Estimated by a model fitted to DFT

Crystal  Theory  Remark  Work of separation [J/m²]
Cu6Sn5(001) covered by LaCuO3(01-12)  ML-r2SCAN+rVV10  -  2.77
LaGaO3(100) (orthorhombic perovskite type)–Ir(111) interface  ML-r2SCAN+rVV10  this method failed a lab check: a work of adhesion's change between two substrates  1.49
Pm-3m MgAg(110) on Fm-3m Na2S(111)  ML-r2SCAN+rVV10  this method failed a lab check: work of separation  0.41
CsICl2(10-11) covered by K2HgO2(110)  ML-r2SCAN+rVV10  -  0.3
LuIr2(111) covered by ZrB2(10-11)  ML-r2SCAN+rVV10  -  4.37
Mo(110) covered by Sc5Si3(0001)  ML-r2SCAN+rVV10  -  3.95
NaH(100) covered by Ba2ZnAs2(010)  ML-r2SCAN+rVV10  -  0.35
PrH2(111) covered by Ni2In3(0001)  ML-r2SCAN+rVV10  -  1.41
Ce(111) on ZrSi2(001) (C49 structure)  ML-r2SCAN+rVV10  this method has passed no lab check, and failed one on pairs that react  2.8
PbSe(100) covered by LiAlGe(110)  ML-r2SCAN+rVV10  -  0.72
P-43m Cu3NbS4(110) on P-62m CaP(10-10)  ML-r2SCAN+rVV10  -  1.58
P4/mmm NbIr(110) on Pm-3m KMgF3(100)  ML-r2SCAN+rVV10  this method failed a lab check: work of separation  1.11
Im-3m Nb(100) on P63/mmc WS2(0001)  ML-r2SCAN+rVV10  this method failed a lab check: work of separation  1.79
Al-terminated V2AlC(0001) (211 MAX type)–Hf(0001) interface  ML-r2SCAN+rVV10  this method has passed no lab check, and failed one on pairs that react  3.57
Ni(001) on Ti-ended Ti2AlN(0001) (211 MAX structure)  ML-r2SCAN+rVV10  this method has passed no lab check, and failed one on pairs that react  5.88
Si2N2O(100) covered by FeP2(010)  ML-r2SCAN+rVV10  -  2.35
HfSiO4(101) covered by InGaZnO4(11-20)  ML-r2SCAN+rVV10  -  1.59
PtCoO2(01-12) covered by Fe(100)  ML-r2SCAN+rVV10  -  3.23
ScNiSb(110) covered by SrBiO3(010)  ML-r2SCAN+rVV10  -  2.99
TiSi2(001) [Fddd] covered by Pd3Sn(111)  ML-r2SCAN+rVV10  -  3.22
Pd(100) covered by Hf3AlN(001)  ML-r2SCAN+rVV10  -  5.16
TaN(11−20) (ε-TaN structure)–Sr(111) interface  ML-r2SCAN+rVV10  this method has passed no lab check, and failed one on pairs that react  1.94
Pm-3m PbTiO3(100) on Pnma BaI2(100)  ML-r2SCAN+rVV10  -  0.36
GeF2(101) covered by OsP2(010)  ML-r2SCAN+rVV10  -  0.91
Pt(110) covered by SrSn(111)  ML-r2SCAN+rVV10  -  3.5
P63/mmc Hf(0001) on Pnma LaGaO3(100)  ML-r2SCAN+rVV10  this method failed a lab check: work of separation  3.52
HfGe2(001) covered by YRh2(100)  ML-r2SCAN+rVV10  -  3.33
cubic GaN(110) covered by As(0001)  ML-r2SCAN+rVV10  this method failed a lab check: work of separation  0.6
P-62m TaN(10-11) on Pm-3m LaZn(110)  ML-r2SCAN+rVV10  -  2.71
Nb3Pt(100) covered by Mo3Ga(110)  ML-r2SCAN+rVV10  -  5.24
BaBr2(100) covered by Cr3C(001)  ML-r2SCAN+rVV10  this method failed a lab check: work of separation  1.04
I4/mcm Mo5Si3(101) on R-3c TeO3(01-12)  ML-r2SCAN+rVV10  this method failed a lab check: work of separation  5.25